Learned estimates of DFT results for materials that may not exist (not simulated directly):

ML-DFT-r2SCAN predicts that Al0.64Si0.32La0.04O0.883N0.518 glass (remark: a learned potential made the glass) has an estimated gap with tail states of 3.16 eV.

an ML model of the study of adsorption in HSE06+D4 (starting from r2SCAN's structures) gives the (011) surface of Nd2Ni2In in Immm an adsorption energy of H by HSE06+D4 of -0.82 eV.

ML-HSE06 + spin-orbit coupling predicts that InP/Hg0.125Cd0.75Mg0.125S on Cd0.0625Mg0.9375Se(110) (remark: this method failed a lab check) has a hole barrier from the first layer into the second of 0.91 eV.

ML-PBE0 predicts that triclinic SrMgHf7O16 in P1 has a formation energy of -3.52 eV/atom.

ML-DFT-r2SCAN predicts that CZnO3 in R3c (remark: without LO-TO splitting) has a highest zone-center phonon frequency of 1471 cm-1.

ML-DFT-HSE06 predicts that hexagonal Ca6VN5 in P63/mcm has an estimated band gap of 1.86 eV.

ML-DFT-r2SCAN gives Pd2Au6Ga in P-1 an estimated band gap of 0.00 eV.

ML-r2SCAN+rVV10 predicts that P63/mmc Zr(0001) on R-3 ZnTiO3(0001) (remark: this method failed a lab check) has a work of separation of 2.76 J/m².

ML-r2SCAN+rVV10 gives tetragonal Ir3Si (001) grown on orthorhombic NiSi (011) (remark: this method failed a lab check) a work of separation of 4.68 J/m².

an ML model of a dielectric-dependent hybrid + spin-orbit coupling predicts that BaTiO3/LaScO3 on PrScO3(001) (remark: this method failed a lab check) has an electron barrier from the first layer into the second of 2.74 eV.

ML-HSE06 with spin-orbit coupling where it matters predicts that triclinic Sr4In2As3I5 in P-1 has a mean electron effective mass of 0.33 m_e.

ML-DFT-r2SCAN predicts that (HfO2)0.69(SiO2)0.22(ZrO2)0.09 glass (remark: a learned potential made the glass) has a static dielectric constant of 15.1.